Estimates, from a fitted model

For each compound: ML-estimated band gap [electron-volts]; ML-estimated Debye θ [K]; ML-estimated melting point [K]
SnSb₄S₀.₀₆Te₆.₉₄ (P3̄m1), 0.35 170 820
SrZr₄P₆O₂₄ (R3̄), 5.71 490 1700
K1.6Ag0.4PdSe10, 1.50 163 660
In₀.₂Ga₀.₈As₀.₉P₀.₁, 1.31 319 1300
GdBe₂Al₅O₁₁, 7.18 764 2000
K3Al3P4S16, 3.31 250 910
Rb₂ZrSe₃, 1.77 160 1200
Ba₀.₉₈Sr₀.₀₂Yb₂Te₄, 1.24 160 1500
Sr₃Y₂S₇, 2.72 300 1800
Cd₉In₂Se₆I₃Br₉, 2.37 141 900
CaLiF₃, 11.51 548 1200
ordered CuSi₀.₅Sn₀.₅S₂, 2.12 304 1100
Ba₆TeS₅, 3.42 221 2200
Nb2PPb3Se11, 1.22 160 1100
Na₀.₉₉K₀.₀₁I, 5.80 163 920
Ce₂SeO₂, 2.27 313 2400